{"compound": "TiSb2/c-BN(110) Schottky junction", "method": "ML-r²SCAN", "interface energy [J/m²]": 3.33}
{"compound": "ScAl3 on 6H-SiC(0001)", "method": "ML-r²SCAN", "interface energy [J/m²]": 1.63}
{"compound": "Li/AlGaN2(0001) Schottky junction", "method": "ML-r²SCAN", "interface energy [J/m²]": 0.11}
{"compound": "VP/4H-SiC(000-1) Schottky junction", "method": "ML-r²SCAN", "interface energy [J/m²]": 1.62}
{"compound": "ZrCu5/Si(111) Schottky junction, with interfacial B", "method": "ML-r²SCAN", "interface energy [J/m²]": 0.45}
{"compound": "ZrAs/CdZnTe2(001) Schottky junction", "method": "ML-r²SCAN", "interface energy [J/m²]": 0.52}
{"compound": "Hf on O-terminated diamond(001)", "method": "ML-r²SCAN", "interface energy [J/m²]": -6.23}
{"compound": "PdSn/AlN(0001) Schottky junction", "method": "ML-r²SCAN", "interface energy [J/m²]": 2.18}
{"compound": "MoPt2Si3/InP(001) Schottky junction", "method": "ML-r²SCAN", "interface energy [J/m²]": 0.79}
{"compound": "Zr3Ir/InAlAs2(001) Schottky junction", "method": "ML-r²SCAN", "interface energy [J/m²]": -0.35}
{"compound": "PdCoO2/AlGaAs2(110) Schottky junction", "method": "ML-r²SCAN", "interface energy [J/m²]": -2.90}
{"compound": "Na/GaAs(001) Schottky junction", "method": "ML-r²SCAN", "interface energy [J/m²]": -0.61}
{"compound": "Nb2AlC/N-terminated diamond(110) Schottky junction", "method": "ML-r²SCAN", "interface energy [J/m²]": 4.14}
{"compound": "NiP/CdS(000-1) Schottky junction", "method": "ML-r²SCAN", "interface energy [J/m²]": 1.16}
{"compound": "Ti/ZnSe(110) Schottky junction", "method": "ML-r²SCAN", "interface energy [J/m²]": -0.60}
{"compound": "YRh5/InAs(001) Schottky junction", "method": "ML-r²SCAN", "interface energy [J/m²]": -0.57}
{"compound": "ScRh/Si(111) Schottky junction", "method": "ML-r²SCAN", "interface energy [J/m²]": 0.20}
{"compound": "YSb/Si(001) Schottky junction", "method": "ML-r²SCAN", "interface energy [J/m²]": 1.01}
{"compound": "ScPd/AlGaN2(000-1) Schottky junction", "method": "ML-r²SCAN", "interface energy [J/m²]": 0.22}
{"compound": "MoPt2Si3/diamond(001) Schottky junction", "method": "ML-r²SCAN", "interface energy [J/m²]": 3.73}
{"compound": "IrGa/Si(111) Schottky junction, with interfacial Ga", "method": "ML-r²SCAN", "interface energy [J/m²]": -0.06}
{"compound": "YSn3/O-terminated diamond(110) Schottky junction", "method": "ML-r²SCAN", "interface energy [J/m²]": -1.59}
{"compound": "ScCu2Ga on Si(110), with segregated Ga", "method": "ML-r²SCAN", "interface energy [J/m²]": 0.35}
{"compound": "YNi/AlN(10-10) Schottky junction", "method": "ML-r²SCAN", "interface energy [J/m²]": 1.21}
{"compound": "Sc5Si3 on Si(001)", "method": "ML-r²SCAN", "interface energy [J/m²]": 0.85}
{"compound": "Pt2Sn3/AlGaN2(10-10) Schottky junction", "method": "ML-r²SCAN", "interface energy [J/m²]": 1.80}
{"compound": "TiFe/6H-SiC(0001) Schottky junction", "method": "ML-r²SCAN", "interface energy [J/m²]": 2.12}
{"compound": "Gd3Si5 on O-terminated diamond(001)", "method": "ML-r²SCAN", "interface energy [J/m²]": -3.39}
{"compound": "RuGa/O-terminated diamond(001) Schottky junction", "method": "ML-r²SCAN", "interface energy [J/m²]": -1.86}
{"compound": "NbRh3/AlGaAs2(001) Schottky junction", "method": "ML-r²SCAN", "interface energy [J/m²]": 0.60}
{"compound": "Nb3Au/GaN(0001) Schottky junction", "method": "ML-r²SCAN", "interface energy [J/m²]": 0.78}
{"compound": "NbRh3/AlGaN2(000-1) Schottky junction", "method": "ML-r²SCAN", "interface energy [J/m²]": 1.92}